# Predictions of a model fitted to DFT for possibly hypothetical materials (not first-principles results)

Ge0.125Si0.875–Ge0.5Si0.5 heterointerface on a (110) Ge substrate by ML-HSE06+SOC (remark: this method failed a lab check) => hole barrier from the first layer into the second -0.18 eV
Ti3As2(PO4)6 (space group R3) by ML-r2SCAN => energy of formation -2.45 eV/atom
Cd0.125Zn0.875Se–InP0.25As0.75 heterointerface on a (001) InAs substrate by ML-HSE06+SOC (remark: this method failed a lab check) => electron barrier from the first layer into the second -0.52 eV
ScF5 (space group P2_1/c, No. 14) by ML-r2SCAN+U+rVV10 => bulk modulus 30.5 GPa
ZrIr2 (space group P6_3/mmc, No. 194) by ML-r2SCAN => phonon-limited resistivity at 300 K 97 μΩ cm
single-layer MoSSe (Se side down) supported on Mo (110) by ML-r2SCAN+rVV10 => unrelaxed work of separation 1.60 J/m²
Y2Mn2Ga4Ag3Pt3 (space group Pnma, No. 62) by ML-r2SCAN => energy of formation -0.63 eV/atom
K3Pr(PO4)2 (space group P2_1/m, No. 11) by ML-r2SCAN+rVV10 => static permittivity 8.8
single-layer BiOBr supported on RuO2 (110) by ML-r2SCAN+rVV10 with HSE06 band edges (remark: this method failed a lab check) => electron barrier 0.31 eV
BeSe (110) with a CdTe (100) overlayer, lattice match 2 by ML-r2SCAN+rVV10 (remark: this method failed a lab check) => work of separation 0.17 J/m²
glassy Al0.7Si0.3Ox by ML-r2SCAN+rVV10 (remark: a learned potential made the glass) => formation energy -3.11 eV/atom
Ba(110) on Li3PO4(110) (lithiophosphate structure) by ML-r2SCAN+rVV10 (remark: this method failed a lab check) => work of separation 0.44 J/m²